Estimates, from a fitted model

# ML-estimated temperature of fusion [K]; ML-estimated heat of formation [eV/atom]; ML-estimated Debye characteristic temperature [K]; ML-estimated highest optical mode frequency [meV]; ML-estimated thermal conductivity [W/(m K)]
H9RuBr12, 340 -0.47 136 227 1.21
cubic KCl0.85I0.15 (Fm-3m, no. 225), 1000 -2.17 201 20.0 2.90
K3Zn3Co2Cl13, 690 -1.58 198 41.3 0.99
orthorhombic PF3 (phosphorus trifluoride) (Pnma, no. 62), 190 -2.43 165 113 1.72
Mg2MnGe2O7, 1600 -2.43 489 105 3.44
SrClI, 980 -2.44 182 23.2 0.84
BaMgAlF7, 1200 -4.01 403 85.4 2.30
SeBr2O, 280 -0.39 124 92.7 0.89
Yb2Te3, 1600 -1.46 167 17.2 1.16
KBa2VMo3, 1000 0.19 152 43.2 4.12
Ba2CdF6, 1400 -3.56 282 52.5 1.85
RbDyCdTe3, 1300 -1.19 144 20.6 0.76
ScGe3, 1200 -0.48 370 31.9 30.8
MoIr2O7, 1600 -1.21 417 102 26.2
Ba3P3Se2I2Cl2, 1000 -1.57 172 54.3 0.64
NbO3, 1600 -2.63 440 117 4.03
SmGa, 1500 -0.70 275 23.1 9.3
ZrCoCd, 1300 -0.27 311 31.5 12.9
V4H4Ir (I4/m), 1400 -0.30 503 148 21.0
RbNa2(NH2)3, 500 -0.33 320 379 2.05
Rb3LaF6, 1200 -3.50 221 48.4 1.19
TlCl3 (thallium(III) chloride), 440 -0.82 123 40.9 0.77
cubic FePd2 (Fd-3m, no. 227), 1600 -0.14 313 29.2 63
Ba0.7Co0.3F2, 1300 -3.60 298 58.3 1.71
Nd3Y2CBr11, 1100 -2.04 176 48.0 0.58
AlTlICl3, 500 -1.42 118 57.3 0.431
Ca3Si2C4, 1800 -0.34 497 142 9.4
LaSc, 1300 -0.07 201 21.1 11.8
GdSiPt, 2000 -1.18 256 40.4 10.1
Nb0.7Hf0.3Si0.876, 2500 -0.77 488 57.0 15.8
Cd3Se2Cl2, 1000 -0.94 172 31.6 0.87
CoCl3 (cobalt(III) chloride), 520 -0.87 228 47.3 1.89